# A fitted model's guesses for possibly hypothetical materials (not first-principles results)

[ML-r²SCAN] La3Al5ZrO14 (P321): electron band mass = 4 m0
[ML-r2SCAN+U] triclinic Na4CrO5 (P1): electron band mass = 25 m0
[ML-r2SCAN+rVV10] C15H16ClNO2S (P-1): electron band mass = 7 m0
[ML-r2SCAN+rVV10] SmSn2O3Cl (P4/nmm): electron band mass = 0.4 m0
[ML-r²SCAN] SrPbGaTaO6 (R3): electron band mass = 1.0 m0
[ML-r2SCAN+rVV10] monoclinic RbNaCdS2 (C2/m): electron band mass = 0.3 m0
[ML-r2SCAN+rVV10] orthorhombic K2LiNbSe4 (Fddd): electron band mass = 1.6 m0
[ML-r²SCAN] K2Si2H7 (R3): electron band mass = 0.9 m0
[ML-r2SCAN+rVV10] monoclinic MgSc8Be3Se16 (C2/m): electron band mass = 0.5 m0
[ML-r2SCAN+U+rVV10] monoclinic TlPuCl5 (C2/c): electron band mass = 18 m0
[ML-r2SCAN+rVV10] tetragonal CuMgCdInTe4 (I-4): electron band mass = 0.12 m0
[ML-r2SCAN+rVV10] Fr3Re3S4I4 (Fm-3m): electron band mass = 3 m0
[ML-r2SCAN+U+rVV10] tetragonal RbCuCoCl4 (I-4): electron band mass = 24 m0
[ML-r2SCAN+rVV10] C9F4Cl3IrO (P-1): electron band mass = 5 m0
[ML-r²SCAN] monoclinic Cu2Hg3S4 (P21/c): electron band mass = 0.20 m0
[ML-r2SCAN+rVV10] monoclinic Ba2ZnBiAs (P21/m): electron band mass = 0.6 m0
[ML-r2SCAN+rVV10] monoclinic Ag2CdSiS4 (Pc): electron band mass = 0.23 m0
[ML-r2SCAN+U+rVV10] monoclinic MnGa2Cl8 (Pc): electron band mass = 0.8 m0
[ML-r2SCAN+rVV10] tetragonal Ba(SH)I (I4): electron band mass = 0.6 m0
[ML-r²SCAN] trigonal La2SiAt2 (P-3m1): electron band mass = 0.4 m0
[ML-r²SCAN] Cu4AsNp3O12 (Im-3m): electron band mass = 3 m0
[ML-r2SCAN+rVV10] triclinic C24H32O5 (P1): electron band mass = 12 m0
[ML-r2SCAN+U] CoPuF6 (P21): electron band mass = 26 m0
[ML-r2SCAN+U+rVV10] InYBr6 (C2): electron band mass = 0.9 m0